Sr3Cd2P2Se2 (R-3m), vacancy on the phosphorus sublattice / ML-r2SCAN+rVV10 with HSE06 band edges (remark: further charges may be stable) / charge-state transition level (0/−) referenced to the VBM 1.6 eV
calcium manganese telluride (Ca4MnTe5) (I-4), vacancy on the tellurium sublattice / ML-r2SCAN with HSE06 band edges (remark: further charges may be stable) / charge-state transition level (0/−) referenced to the VBM 3.0 eV
AgIn2PS2 (I-4m2), vacancy on the sulfur sublattice / ML-r2SCAN+rVV10 with HSE06 band edges (remark: further charges may be stable) / charge-state transition level (0/−) referenced to the VBM 1.1 eV
Zn2TaN3 (Cmc21), Li on Zn's site / ML-DD-RSH-CAM (remark: further charges may be stable) / charge-state transition level (0/−) referenced to the VBM 0.6 eV
Zn2AlBSe4 (I-4), vacancy on the zinc sublattice / ML-DD-RSH-CAM (remark: further charges may be stable) / charge-state transition level (0/−) referenced to the VBM 0.8 eV
TeSe2 (R-3m), nitrogen replacing tellurium / ML-r2SCAN+rVV10 with HSE06 band edges (remark: further charges may be stable) / charge-state transition level (0/−) referenced to the VBM 0.0 eV
Bi2Te2S (R-3m), germanium replacing bismuth / ML-HSE06 (remark: further charges may be stable) / charge-state transition level (0/−) referenced to the VBM 0.0 eV
m-LaVO4, silicon replacing vanadium / ML-HSE06 (remark: further charges may be stable) / charge-state transition level (0/−) referenced to the VBM 1.0 eV
Ag3SbO4 (P2/c), vacancy on the silver sublattice / ML-r2SCAN with HSE06 band edges (remark: further charges may be stable) / charge-state transition level (0/−) referenced to the VBM 0.4 eV
ZnAl2S4 (I-4), S on Zn's site / ML-DD-RSH-CAM (remark: further charges may be stable) / charge-state transition level (0/−) referenced to the VBM 2.6 eV
CuHg2BSe4 (I-42m), selenium antisite on the boron site / ML-DD-RSH-CAM (remark: further charges may be stable) / charge-state transition level (0/−) referenced to the VBM 0.9 eV
calcium zirconium nitride (CaZr7N10) (Pc), native nitrogen interstitial / ML-HSE06 (remark: further charges may be stable) / charge-state transition level (0/−) referenced to the VBM 1.2 eV
barium telluride (BaTe3) (P-42_1m), nitrogen replacing tellurium / ML-HSE06 (remark: further charges may be stable) / charge-state transition level (0/−) referenced to the VBM 0.6 eV
Ca3Zn3Te2O12 (Ia-3d), Sb on Te's site / ML-r2SCAN with HSE06 band edges (remark: further charges may be stable) / charge-state transition level (0/−) referenced to the VBM 1.2 eV
indium gallium nitride (InGaN2) (I-42d), magnesium replacing indium / ML-r2SCAN with HSE06 band edges (remark: further charges may be stable) / charge-state transition level (0/−) referenced to the VBM 0.1 eV
Sc2O3 (C2/m), Sc vacancy / ML-PBE0 (remark: further charges may be stable) / charge-state transition level (0/−) referenced to the VBM 1.3 eV
SrBiO2Br (Cmcm), oxygen antisite on the bromine site / ML-HSE06 (remark: further charges may be stable) / charge-state transition level (0/−) referenced to the VBM 1.8 eV
K2Te4O9 (P2_1/c), vacancy on the tellurium sublattice / ML-HSE06 (remark: further charges may be stable) / charge-state transition level (0/−) referenced to the VBM 1.6 eV
Al4AsP3 (Amm2), Si on P's site / ML-r2SCAN+rVV10 with HSE06 band edges (remark: further charges may be stable) / charge-state transition level (0/−) referenced to the VBM 0.6 eV
C8H5F3OS (P-1), N on F's site / ML-r2SCAN with HSE06 band edges (remark: further charges may be stable) / charge-state transition level (0/−) referenced to the VBM 2.6 eV
Ca2ZrTiSi2O10 (P-1), lithium replacing calcium / ML-HSE06 (remark: further charges may be stable) / charge-state transition level (0/−) referenced to the VBM 1.1 eV
NaBaAsTe3 (P-3), tellurium antisite on the arsenic site / ML-r2SCAN with HSE06 band edges (remark: further charges may be stable) / charge-state transition level (0/−) referenced to the VBM 1.0 eV
sodium yttrium oxide (Na3YO3) (I-43m), iron replacing yttrium / ML-r2SCAN with HSE06 band edges (remark: further charges may be stable) / charge-state transition level (0/−) referenced to the VBM 3.6 eV
WS2 (R3m), S on W's site / ML-DD-RSH-CAM (remark: further charges may be stable) / charge-state transition level (0/−) referenced to the VBM 0.8 eV
hexagonal tungsten bronze-type AlF3, silver replacing fluorine / ML-DD-RSH-CAM (remark: further charges may be stable) / charge-state transition level (0/−) referenced to the VBM 9.3 eV
SrAs (P-62m), S on As's site / ML-HSE06 (remark: further charges may be stable) / charge-state transition level (0/−) referenced to the VBM 0.2 eV
calcium bismuth oxide (CaBi2O4) (C2/c), tin replacing bismuth / ML-r2SCAN with HSE06 band edges (remark: further charges may be stable) / charge-state transition level (0/−) referenced to the VBM 1.9 eV
AgCuCdGeSe4 (I-4), Li on Cd's site / ML-r2SCAN+rVV10 with HSE06 band edges (remark: further charges may be stable) / charge-state transition level (0/−) referenced to the VBM 0.0 eV
ZnP2 (C2/c), P vacancy / ML-DD-RSH-CAM (remark: further charges may be stable) / charge-state transition level (0/−) referenced to the VBM 1.0 eV
rubidium holmium cadmium telluride (RbHoCdTe3) (Cmcm), vacancy on the rubidium sublattice / ML-r2SCAN+rVV10 with HSE06 band edges (remark: further charges may be stable; 4f levels left out) / charge-state transition level (0/−) referenced to the VBM 0.0 eV
Bi5O7(NO3) (P2_1/c), lead replacing bismuth / ML-r2SCAN with HSE06 band edges (remark: further charges may be stable) / charge-state transition level (0/−) referenced to the VBM 1.1 eV
Cu2B2SeS3 (C2), fluorine replacing selenium / ML-r2SCAN with HSE06 band edges (remark: further charges may be stable) / charge-state transition level (0/−) referenced to the VBM 1.8 eV